Estimates from a network trained on simulations.

| formula | symmetry | system | functional | result |
|---|---|---|---|---|
| hexagonal WMoTeSe3 | #187 | at a temperature of 300 K | ML-r2SCAN+rVV10 | lattice contribution to thermal conductivity in the isotopically pure limit 33 W/m·K |
| YHS | P-6m2 | temperature: 300 | ML-r2SCAN meta-GGA | lattice contribution to the thermal conductivity at 300 K (directional average, single isotope per element, r2SCAN + BTE) 33 W/m·K |
| orthorhombic MnAl2WO8 | #65 | at a temperature of 300 K | ML-r2SCAN+U | lattice contribution to thermal conductivity in the isotopically pure limit 16.6 W/m·K |
| tetragonal HgInBTe4 | #82 | - | ML-r2SCAN meta-GGA | lattice contribution to the thermal conductivity at 300 K (directional average, single isotope per element, r2SCAN + BTE) 1.76 W/m·K |
| tetragonal MgBaCr4O8 | #119 | at a temperature of 300 K | ML-r2SCAN+U | lattice contribution to thermal conductivity in the isotopically pure limit 11.4 W/m·K |
| rhombohedral LuYO3 | #148 | temperature: 300 | ML-r2SCAN meta-GGA | lattice contribution to the thermal conductivity at 300 K (directional average, single isotope per element, r2SCAN + BTE) 11.8 W/m·K |
| monoclinic PdSnSe3 | #12 | at a temperature of 300 K | ML-r2SCAN+rVV10 | lattice contribution to thermal conductivity in the isotopically pure limit 5.6 W/m·K |
| tetragonal Ag2BeSiTe4 | #82 | - | ML-r2SCAN meta-GGA | lattice contribution to the thermal conductivity at 300 K (directional average, single isotope per element, r2SCAN + BTE) 1.61 W/m·K |
| orthorhombic Al2GeBi3As3S13 | #36 | - | ML-r2SCAN meta-GGA | lattice contribution to the thermal conductivity at 300 K (directional average, single isotope per element, r2SCAN + BTE) 0.73 W/m·K |
| triclinic BaGeRuO6 | #1 | - | ML-r2SCAN meta-GGA | lattice contribution to the thermal conductivity at 300 K (directional average, single isotope per element, r2SCAN + BTE) 2.95 W/m·K |
| tetragonal Ba6Po5Se | #123 | at a temperature of 300 K | ML-r2SCAN+rVV10 | lattice contribution to thermal conductivity in the isotopically pure limit 3.10 W/m·K |
| tetragonal Cd8Be8O15Se | #121 | at a temperature of 300 K | ML-r2SCAN meta-GGA | lattice contribution to thermal conductivity in the isotopically pure limit 5.2 W/m·K |
| K2NaAlO3 | Cmme | at 300 K | ML-r2SCAN meta-GGA | lattice contribution to thermal conductivity in the isotopically pure limit 3.00 W/m·K |
| triclinic Cr2MoS6 | #1 | temperature: 300 | ML-r2SCAN+rVV10 | lattice contribution to the thermal conductivity at 300 K (directional average, single isotope per element, r2SCAN + BTE) 29.2 W/m·K |
| trigonal ThFe5P4O17 | #143 | at a temperature of 300 K | ML-r2SCAN meta-GGA | lattice contribution to thermal conductivity in the isotopically pure limit 2.02 W/m·K |
| monoclinic PbAs2Te4 | #15 | temperature: 300 | ML-r2SCAN meta-GGA | lattice contribution to the thermal conductivity at 300 K (directional average, single isotope per element, r2SCAN + BTE) 0.59 W/m·K |
| monoclinic CsSrAsS4 | #11 | at a temperature of 300 K | ML-r2SCAN+rVV10 | lattice contribution to thermal conductivity in the isotopically pure limit 0.59 W/m·K |
| K2ReCl6 | Fm-3m | at 300 K | ML-r2SCAN+rVV10 | lattice contribution to thermal conductivity in the isotopically pure limit 0.65 W/m·K |
| HgAlSiO3N | P1 | - | ML-r2SCAN meta-GGA | lattice contribution to the thermal conductivity at 300 K (directional average, single isotope per element, r2SCAN + BTE) 4.6 W/m·K |
| hexagonal CsScS2 | #194 | - | ML-r2SCAN+rVV10 | lattice contribution to the thermal conductivity at 300 K (directional average, single isotope per element, r2SCAN + BTE) 4.4 W/m·K |
| rhombohedral KGe3SbTe5 | #160 | - | ML-r2SCAN+rVV10 | lattice contribution to the thermal conductivity at 300 K (directional average, single isotope per element, r2SCAN + BTE) 0.82 W/m·K |
| orthorhombic SrSc2Ge2Te4Se4 | #62 | at a temperature of 300 K | ML-r2SCAN meta-GGA | lattice contribution to thermal conductivity in the isotopically pure limit 0.69 W/m·K |
| Cu2FeGeS4 | P-42m | at 300 K | ML-r2SCAN meta-GGA | lattice contribution to thermal conductivity in the isotopically pure limit 9.5 W/m·K |
| orthorhombic KRb2Ga6F21 | #39 | at a temperature of 300 K | ML-r2SCAN meta-GGA | lattice contribution to thermal conductivity in the isotopically pure limit 1.10 W/m·K |
| monoclinic calcium arsenate (Ca3(AsO4)2) | #14 | at a temperature of 300 K | ML-r2SCAN meta-GGA | lattice contribution to thermal conductivity in the isotopically pure limit 1.62 W/m·K |
| La2NH3 | P21 | - | ML-r2SCAN meta-GGA | lattice contribution to the thermal conductivity at 300 K (directional average, single isotope per element, r2SCAN + BTE) 4.8 W/m·K |
| tetragonal Ge2Se3S | #142 | at a temperature of 300 K | ML-r2SCAN+rVV10 | lattice contribution to thermal conductivity in the isotopically pure limit 1.34 W/m·K |
| hexagonal ZnGa9ZrO15(BO3) | #176 | - | ML-r2SCAN meta-GGA | lattice contribution to the thermal conductivity at 300 K (directional average, single isotope per element, r2SCAN + BTE) 4.3 W/m·K |
| monoclinic Ba8Ca2SnSe4S4 | #11 | at a temperature of 300 K | ML-r2SCAN+rVV10 | lattice contribution to thermal conductivity in the isotopically pure limit 2.06 W/m·K |
| La2Y6Mo3O21 | Pba2 | at 300 K | ML-r2SCAN meta-GGA | lattice contribution to thermal conductivity in the isotopically pure limit 1.52 W/m·K |
| rhombohedral Ba3YRhO6 | #167 | at a temperature of 300 K | ML-r2SCAN meta-GGA | lattice contribution to thermal conductivity in the isotopically pure limit 5.8 W/m·K |
| trigonal SrZn2N2 | #164 | - | ML-r2SCAN meta-GGA | lattice contribution to the thermal conductivity at 300 K (directional average, single isotope per element, r2SCAN + BTE) 8.5 W/m·K |